melt-quenched amorphous 89.5SiO$_{2}$–10.5Na$_{2}$O (mol%) was studied in ML-r2SCAN+rVV10 (remark: a learned potential made the glass), where its per-atom formation energy equals -2.90 eV/atom.
melt-quenched amorphous C$_{54}$Si$_{21}$H$_{14}$N$_{11}$ (density 2.609 g/cm³) was studied in ML-r2SCAN+rVV10 (remark: a learned potential made the glass), where its per-atom formation energy equals 0.10 eV/atom.
melt-quenched amorphous As$_{16}$Sb$_{39}$Ta$_{13}$Te$_{32}$ was studied in ML-r2SCAN+rVV10 (remark: a learned potential made the glass), where its per-atom formation energy equals -0.04 eV/atom.
melt-quenched amorphous 88.3SiO$_{2}$–7.8Li$_{2}$O–3.9Y$_{2}$O$_{3}$ (mol%) was studied in ML-r2SCAN+rVV10 (remark: a learned potential made the glass), where its per-atom formation energy equals -2.99 eV/atom.
Within ML-r2SCAN+rVV10, melt-quenched amorphous 88Ta$_{2}$O$_{5}$–12Lu$_{2}$O$_{3}$ (mol%) (remark: a learned potential made the glass) is found to have a per-atom formation energy of -3.11 eV/atom.
melt-quenched amorphous Sb$_{14}$As$_{16}$Ge$_{10}$Se$_{60}$ was studied in ML-r2SCAN+rVV10 (remark: a learned potential made the glass), where its per-atom formation energy equals -0.13 eV/atom.
Within ML-r2SCAN+rVV10, melt-quenched amorphous Sr$_{15}$Si$_{64}$Se$_{21}$ (remark: a learned potential made the glass) is found to have a per-atom formation energy of -0.43 eV/atom.
melt-quenched amorphous 71.8ZnO–28.2Al$_{2}$O$_{3}$ (mol%) was studied in ML-r2SCAN+rVV10 (remark: a learned potential made the glass), where its per-atom formation energy equals -2.37 eV/atom.
melt-quenched amorphous Ge$_{16}$Se$_{58}$Te$_{26}$ was studied in ML-r2SCAN+rVV10 (remark: a learned potential made the glass), where its per-atom formation energy equals -0.05 eV/atom.
amorphous In62Sn23Zn8Ge7 oxide was studied in ML-r2SCAN+rVV10 (remark: a learned potential made the glass), where its per-atom formation energy equals -1.76 eV/atom.
Within ML-r2SCAN+rVV10, melt-quenched amorphous 46.2TiO$_{2}$–21.2Al$_{2}$O$_{3}$–25.6SiO$_{2}$–7.1Bi$_{2}$O$_{3}$ (mol%) (remark: a learned potential made the glass) is found to have a per-atom formation energy of -3.01 eV/atom.
melt-quenched amorphous 59PbO–26TiO$_{2}$–15ZrO$_{2}$ (mol%) was studied in ML-r2SCAN+rVV10 (remark: a learned potential made the glass), where its per-atom formation energy equals -2.35 eV/atom.
melt-quenched amorphous Al$_{51}$Sb$_{12}$Te$_{37}$ was studied in ML-r2SCAN+rVV10 (remark: a learned potential made the glass), where its per-atom formation energy equals -0.28 eV/atom.
Within ML-r²SCAN, amorphous Fe92B8 (remark: a learned potential made the glass) is found to have a per-atom formation energy of 0.10 eV/atom.
Within ML-r2SCAN+rVV10, melt-quenched amorphous 66.3ZnO–16.3Ga$_{2}$O$_{3}$–17.4SnO$_{2}$ (mol%) (remark: a learned potential made the glass) is found to have a per-atom formation energy of -1.73 eV/atom.
Within ML-r2SCAN+rVV10, melt-quenched amorphous Ge$_{46}$As$_{19}$In$_{35}$ (remark: a learned potential made the glass) is found to have a per-atom formation energy of -0.02 eV/atom.
a-Fe$_{51}$P$_{17}$Cr$_{23}$Zr$_{9}$ was studied in ML-r²SCAN (remark: a learned potential made the glass), where its per-atom formation energy equals -0.08 eV/atom.
melt-quenched amorphous Ge$_{26}$As$_{13}$Te$_{61}$ was studied in ML-r2SCAN+rVV10 (remark: a learned potential made the glass), where its per-atom formation energy equals 0.07 eV/atom.
Within ML-r²SCAN, a-Fe$_{68}$Co$_{20}$Zr$_{12}$ (remark: a learned potential made the glass) is found to have a per-atom formation energy of 0.04 eV/atom.
Within ML-r2SCAN+rVV10, melt-quenched amorphous 38.9Al$_{2}$O$_{3}$–61.1CaO (mol%) (remark: a learned potential made the glass) is found to have a per-atom formation energy of -3.28 eV/atom.
melt-quenched amorphous La$_{90}$O$_{10}$ (density 2.240 g/cm³) was studied in ML-r2SCAN+rVV10 (remark: a learned potential made the glass), where its per-atom formation energy equals -0.44 eV/atom.
amorphous In35Mg30Ag29W6 oxide was studied in ML-r2SCAN+rVV10 (remark: a learned potential made the glass), where its per-atom formation energy equals -1.85 eV/atom.
amorphous Ti43Ta26Hf21Sc10 oxide was studied in ML-r2SCAN+rVV10 (remark: a learned potential made the glass), where its per-atom formation energy equals -3.35 eV/atom.
a-Fe$_{54}$Co$_{25}$P$_{21}$ was studied in ML-r²SCAN (remark: a learned potential made the glass), where its per-atom formation energy equals -0.13 eV/atom.